Estimates, from a fitted model

# ML-estimated bulk modulus [gigapascals]; ML-estimated thermal conductivity [W/(cm K)]; ML-estimated highest phonon frequency ω_max [cm-1]; ML-estimated Debye temperature [K]
CaTe6 23 0.081 170 145
MnV2SeO7 63 0.0191 930 373
BCsSe4Si 18 0.0108 700 168
Al2W3C (P4132) 260 0.072 650 284
AlFe2.94Cu0.06 140 0.256 340 446
Li0.13Co0.87O 170 0.052 560 502
La0.2Nd1.8BiO2 70 0.093 450 225
K0.99Na0.01AlSiO4 58 0.0277 1100 500
NaBaZn2F7 60 0.0136 550 333
CsLa0.05Ce1.95Br7 (Pnma) 17 0.0056 190 139
Cs3Al5O9 74 0.0237 900 383
CaLuO2Br 72 0.0349 600 292
ZnSb2F8 32 0.0089 590 250
Y0.08Ce0.92 22 0.080 190 137
La2Nb6Fe2O21 160 0.0170 860 467
Ni19Si12 190 0.201 420 465